Output of a DFT surrogate for possibly hypothetical materials (not calculations)

[ML-r2SCAN+rVV10 with HSE06 band edges] P6/mmm LaCu2(10-10) on Pna21 BeSiN2(100) (remark: this method failed a lab check): Ec − EF at the interface = 3.6 eV
[ML-r2SCAN+rVV10] Ag (001) deposited on IrSi (011) (remark: this method failed a lab check): ideal work of separation (W_sep) = 2.3 J/m2